Surrogate-model predictions

tetragonal Nb₅Se₄(110) deposited on rhombohedral RbSmO₂(101̄1) by ML-estimated r2SCAN+rVV10 (remark: this method failed a lab check: work of separation) -> work of separation 0.76 J/m²
cubic yttrium dihydride (110) deposited on orthorhombic Ca₃SiO(001) by ML-estimated r2SCAN+rVV10 (remark: this method failed a lab check: work of separation) -> work of separation 1.42 J/m²
I4/mmm ZrAl3(001) on Fm-3m LiCl(100) by ML-estimated r2SCAN+rVV10 (remark: this method failed a lab check: work of separation) -> work of separation 0.31 J/m²
Fm-3m K2Te(110) on R-3 CaSnO3(10-14) by ML-estimated r2SCAN+rVV10 -> work of separation 0.89 J/m²
Fddd RuAl2(001) on Cccm SrGa2Te4(010) by ML-estimated r2SCAN+rVV10 -> work of separation 0.63 J/m²
tetragonal Zr₂Ni(101) deposited on α-BaCu₂Se₂(001) by ML-estimated r2SCAN+rVV10 (remark: this method failed a lab check: work of separation) -> work of separation 3.03 J/m²
body-centered cubic molybdenum(100) deposited on hexagonal LiPd(101̄0) by ML-estimated r2SCAN+rVV10 -> work of separation 3.56 J/m²
trigonal Ni₂In₃(101̄0) deposited on cubic LaRh₂(110) by ML-estimated r2SCAN+rVV10 -> work of separation 2.92 J/m²
R-3c NdAlO3(11-20) on R-3c LaAlO3(10-14) by ML-estimated r2SCAN+rVV10 -> work of separation 3.51 J/m²
tetragonal trinickel phosphide (110) deposited on tetragonal lanthanum oxytelluride (103) by ML-estimated r2SCAN+rVV10 (remark: this method failed a lab check: work of separation) -> work of separation 1.28 J/m²
hexagonal molybdenum monocarbide (101̄0) deposited on ζ-Fe2N-type ditungsten carbide (101) by ML-estimated r2SCAN+rVV10 -> work of separation 5.25 J/m²
B1 potassium fluoride (100) deposited on cubic carbon(100) by ML-estimated r2SCAN+rVV10 -> work of separation 0.29 J/m²